{"formula": "glassy TiBiSbSe (atomic ratio Ti:Bi:Sb:Se = 33:30:3:34)", "xc": "ML-r²SCAN+rVV10", "remark": "a learned potential made the glass", "average distance between bonded atoms [angstrom]": 2.73}
{"formula": "K2Sr2Fe3Ag2Ge7", "sg": "P4/nmm", "xc": "ML-r²SCAN", "cohesive energy [eV atom⁻¹]": 3.5}